| Compound | Space group | System | Theory | Remark | Result |
|---|---|---|---|---|---|
| amorphous aluminum silicon oxynitride (Si/(Al+Si) = 0.43, N/(N+O) = 0.35) | - | - | ML-r²SCAN | a learned potential made the glass | εs 8.0 |
| HfMn4Ge6 | Fmm2 | (010) surface | ML-r²SCAN | - | surface energy per unit area 1.06 J m⁻² |
| a-Hf₀.₇₃Mg₀.₁₆La₀.₁₁O₁.₇₈₅ | - | - | ML-r²SCAN+rVV10 | a learned potential made the glass | Young's modulus of elasticity 135 GPa |
| Hf₅Si₃ on an InGaP₂ (001) substrate | - | - | ML-r²SCAN | - | interface energy -0.05 J m⁻² |
| Al3 Ca3 Ge2 O14 Ta1(101̄0) surface | P321 | - | ML-r²SCAN | - | IP 6.85 eV |
| junction between BaTi₀.₅Sn₀.₅O₃ and SrTi₀.₂₅Zr₀.₇₅O₃ on a (001) BaZr₀.₇₅Sn₀.₂₅O₃ substrate | - | - | an ML model of a dielectric-dependent hybrid + spin-orbit coupling | this method failed a lab check | conduction-band offset (second layer minus the first layer) 0.12 eV |
| a-Si₀.₅₁Hf₀.₄₃Al₀.₀₆O₁.₉₇ | - | - | ML-r²SCAN+rVV10 | a learned potential made the glass | Young's modulus of elasticity 89 GPa |
| Co1 Sc1 Sn1 | Pnma | point defect V_Co (q = 0), Co-rich | ML-r²SCAN | - | formation enthalpy 0.49 eV |
| Zr2TiIrO8 | Fdd2 | - | ML-r²SCAN+U | - | hole eff. mass 3.6 m₀ |
| TiSi₂ (010) [Cmcm]/rhombohedral MgTiO₃ (0001) | - | - | ML-r²SCAN+rVV10 with HSE06 band edges | this method failed a lab check | φBn 0.64 eV |
| K1 Ni1 Rb1 Se3 | P2₁/m | - | ML-r²SCAN+D4 | - | bulk modulus B 20.9 GPa |
| Bi15 Gd1 O40 S8 | P1 | - | ML-r²SCAN | - | effective mass of electrons 1.10 m₀ |
| Ba1 Si4 Y1 | Pbam | point defect V_Si (q = 0), Si-rich | ML-r²SCAN | - | formation enthalpy 0.61 eV |
| Al1 F5 Zn1 | C2/c | - | ML-PBE0 | - | static dielectric constant 6.51 |
| junction between KNb₀.₅Ta₀.₅O₃ and PbHfO₃ on a (001) KTaO₃ substrate | - | - | an ML model of a dielectric-dependent hybrid + spin-orbit coupling | this method failed a lab check | conduction-band offset (second layer minus the first layer) 0.55 eV |
| a-SiO₂/(Ta,Nd)Ox/a-HfO₂ (Ta:Nd = 75:25 in the interlayer) | - | - | ML-r²SCAN | a learned potential made the glass; this method failed a lab check; the HfO2 is largely crystalline | change in threshold voltage -0.223 V |
| PtS | P42/m | As on S's site | ML-r²SCAN with HSE06 band edges | further charges may be stable | ε(+/0) − Ev 0.38 eV |
| tetragonal BaTiO₃ (110) covered by rhombohedral Sr₂NBr (101̄4) | - | - | ML-r²SCAN+rVV10 | this method failed a lab check | work of separation W_sep 0.82 J m⁻² |
| Ba4Mn2Al2Se5S5 | C2/c | - | ML-r²SCAN+rVV10 | - | effective mass of electrons 5.6 m₀ |
| junction between AlSb and Al₀.₀₆₂₅Ga₀.₉₃₇₅As₀.₀₆₂₅Sb₀.₉₃₇₅ on a (001) In₀.₁₂₅Al₀.₈₇₅Sb substrate | - | - | ML-HSE06 + spin-orbit coupling | this method failed a lab check | valence-band offset (first layer minus the second layer) -0.49 eV |
| Al4 As3 Sb1(100) surface | P4̄3m | from the bulk band edges | ML-r²SCAN+rVV10 | - | IP 5.57 eV |
| a-Ta₀.₅₈Y₀.₂₃B₀.₁₃La₀.₀₆O₂.₀₈ | - | - | ML-r²SCAN+rVV10 | a learned potential made the glass | volumetric mass density 6.77 g cm⁻³ |
| junction between Si₀.₇₁₈₇₅Ge₀.₂₅Sn₀.₀₃₁₂₅ and Zn₀.₁₈₇₅Mg₀.₈₁₂₅S₀.₈₇₅Se₀.₁₂₅ on a (110) Si₀.₇₅Ge₀.₂₅ substrate | - | - | ML-HSE06 + spin-orbit coupling | this method failed a lab check | valence-band offset (first layer minus the second layer) 2.23 eV |
| Hf1 O4 Ti1 | Pca2₁ | Tiᵢ migration, ion charge: 2, path: the easiest | ML-HSE06 on a learned potential's paths | - | activation energy for migration 1.43 eV |